Estimates for ideal, clean interfaces

We ran ML-r2SCAN+rVV10 on the hexagonal Y5Ge3(0001)/pyrite-type PdAs2(111) interface and found that its ideal work of separation (W_sep) is 3.2 J/m².
When R-3m CuAlO2(01-12) on Fm-3m LaN(100) is calculated with ML-r2SCAN+rVV10, the ideal work of separation (W_sep) is 1 J/m².
When the fcc Pb(111)/bcc Na(111) interface is calculated with ML-r2SCAN+rVV10, the ideal work of separation (W_sep) is 0.8 J/m².
When the rhombohedral KSmS2(10-11)/trigonal PtS2(0001) interface is calculated with ML-r2SCAN+rVV10, the ideal work of separation (W_sep) is 0.3 J/m².
We ran ML-r2SCAN+rVV10 on the orthorhombic antiperovskite Sr3SiO(100)/orthorhombic Ag2BaSnS4(001) interface and found that its ideal work of separation (W_sep) is 1.4 J/m².
We ran ML-r2SCAN+rVV10 on the tetragonal TiAl3(112)/cubic LaNi2(100) interface and found that its ideal work of separation (W_sep) is 3.2 J/m².
When the TiSi2(021) [Cmcm]/rhombohedral CaCN2(01-12) interface is calculated with ML-r2SCAN+rVV10 (remark: this method failed a lab check: work of separation), the ideal work of separation (W_sep) is 0.7 J/m².
We ran ML-r2SCAN+rVV10 on the trigonal BaMg2As2(0001)/TiO2(100) [P42/mnm] interface and found that its ideal work of separation (W_sep) is 0.7 J/m².